Estimated by a model fitted to DFT

Compound & Functional & Remark & Work of separation [J/m²] \\
\hline
cubic FeRh (100)/MgCu2-type HfMo2 (100) & ML-predicted r2SCAN+rVV10 & - & 4.4 \\
body-centered cubic Mo (110)/chalcopyrite AgInTe2 (110) & ML-predicted r2SCAN+rVV10 & this method failed a lab check: work of separation & 2.1 \\